Values estimated by a neural network for possibly hypothetical materials

ML-HSE06+SOC run on Ga0.5625In0.4375As/In0.25Al0.75As0.5Sb0.5 heterostructure on In0.5Al0.5As(001) (remark: this method failed a lab check) finished: hole barrier from the first layer into the second = -0.2 eV
ML-HSE06+SOC run on Hg0.5Cd0.5Te/Zn0.5Cd0.3125Mg0.1875Te on MgTe(110) (remark: this method failed a lab check) finished: hole barrier from the first layer into the second = 0.4 eV